Estimated by a model fitted to DFT

crystal & method & remark & result \\
\hline
cubic HoTl(110)/hexagonal LiO(11-20) & ML-predicted r2SCAN+rVV10 & this method failed a lab check: work of separation & work of separation (WoS) 5.2 J/m2 \\
Sr(111) coating on PtSi(210) & ML-predicted r2SCAN+rVV10 & this method has passed no lab check, and failed one on pairs that react & interfacial cleavage energy 2.3 J/m2 \\
L12 CuAu3(100)/SiC(100) [F-43m] & ML-predicted r2SCAN+rVV10 & this method failed a lab check: work of separation & work of separation (WoS) 4 J/m2 \\
β′-TaRu(110)/monoclinic As2Te3(001) & ML-predicted r2SCAN+rVV10 & this method failed a lab check: work of separation & work of separation (WoS) 2.7 J/m2 \\
Fm-3m Ag(100) on I-42d MgGeAs2(100) & ML-predicted r2SCAN+rVV10 & this method failed a lab check: work of separation & work of separation (WoS) 1.1 J/m2 \\
cubic Fe(100)/fcc Ag(111) & ML-predicted r2SCAN+rVV10 & - & work of separation (WoS) 2.4 J/m2 \\
Cmcm HfGe2(021) on Cmcm Hf3AlN(001) & ML-predicted r2SCAN+rVV10 & - & work of separation (WoS) 2.7 J/m2 \\
L21 Co2FeAl(100)/cubic Ca(110) & ML-predicted r2SCAN+rVV10 & - & work of separation (WoS) 2.6 J/m2 \\
hexagonal YCu5(10-10)/hcp Lu(0001) & ML-predicted r2SCAN+rVV10 & - & work of separation (WoS) 3.2 J/m2 \\
cubic BaMoO3(100)/rhombohedral RbHoO2(0001) & ML-predicted r2SCAN+rVV10 & this method failed a lab check: work of separation & work of separation (WoS) 0.5 J/m2 \\
tetragonal Co2B(101)/β-PbF2(110) & ML-predicted r2SCAN+rVV10 & this method failed a lab check: work of separation & work of separation (WoS) 1 J/m2 \\
Pm-3m NdZn(110) on P-3m1 CaCd2As2(0001) & ML-predicted r2SCAN+rVV10 & this method failed a lab check: work of separation & work of separation (WoS) 1.5 J/m2 \\
cubic ThN(100)/marcasite-type CuSe2(010) & ML-predicted r2SCAN+rVV10 & - & work of separation (WoS) 2.5 J/m2 \\
orthorhombic Ti3B4(001)/cubic YPd3(110) & ML-predicted r2SCAN+rVV10 & - & work of separation (WoS) 3.7 J/m2 \\
hexagonal Re(0001)/orthorhombic Pd3S(111) & ML-predicted r2SCAN+rVV10 & - & work of separation (WoS) 3.6 J/m2 \\
α-B6O(10-11)/chalcopyrite CaGeN2(101) & ML-predicted r2SCAN+rVV10 & - & work of separation (WoS) 2.6 J/m2 \\
hexagonal Ta2AlC(0001)/rutile IrO2(100) & ML-predicted r2SCAN+rVV10 & - & work of separation (WoS) 5.5 J/m2 \\
cubic Ti2C(111)/hexagonal Hf(10-10) & ML-predicted r2SCAN+rVV10 & - & work of separation (WoS) 5.1 J/m2 \\
cubic Ba3SnO(111)/WC-type ZrTe(11-20) & ML-predicted r2SCAN+rVV10 & - & work of separation (WoS) 1.8 J/m2 \\
P63/mmc Os(10-10) on Pnma LaInO3(100) & ML-predicted r2SCAN+rVV10 & this method failed a lab check: work of separation & work of separation (WoS) 2.5 J/m2 \\
hexagonal NbSi2(10-10)/hexagonal Co(0001) & ML-predicted r2SCAN+rVV10 & - & work of separation (WoS) 4.1 J/m2 \\
tetragonal TiSb2(101)/α-V2C(010) & ML-predicted r2SCAN+rVV10 & - & work of separation (WoS) 3.1 J/m2 \\
tetragonal Ga2AsP(100) [zincblende (110)]/tetragonal BaHfN2(001) & ML-predicted r2SCAN+rVV10 & - & work of separation (WoS) 0.6 J/m2 \\
orthorhombic AlGaN2(010) [wurtzite (10-10)]/orthorhombic SrCaSi(100) & ML-predicted r2SCAN+rVV10 & - & work of separation (WoS) 1.8 J/m2 \\
Cd(0001) on RuO2(110) (rutile structure) & ML-predicted r2SCAN+rVV10 & this method has passed no lab check, and failed one on pairs that react & interfacial cleavage energy 1.4 J/m2 \\
tetragonal AuI(001)/rhombohedral NaLuS2(10-14) & ML-predicted r2SCAN+rVV10 & - & work of separation (WoS) 0.2 J/m2 \\
Fd-3m LuRh2(111) on Pm-3m PdCu3(110) & ML-predicted r2SCAN+rVV10 & - & work of separation (WoS) 3.6 J/m2 \\
monoclinic MoO2(010)/CsCl-type YbIn(110) & ML-predicted r2SCAN+rVV10 & - & work of separation (WoS) 2 J/m2 \\
tetragonal Sr4As2O(001)/rhombohedral InBO3(10-14) & ML-predicted r2SCAN+rVV10 & - & work of separation (WoS) 1.2 J/m2 \\
P6/mmm VB2(10-12) on I4/mmm Sr4As2O(001) & ML-predicted r2SCAN+rVV10 & this method failed a lab check: work of separation & work of separation (WoS) 1.5 J/m2 \\
trigonal HfTe2(0001)/cubic Mo3Ge(111) & ML-predicted r2SCAN+rVV10 & - & work of separation (WoS) 1.6 J/m2 \\
In(101) coating on B-terminated ScB2(0001) & ML-predicted r2SCAN+rVV10 & this method has passed no lab check, and failed one on pairs that react & interfacial cleavage energy 2.4 J/m2 \\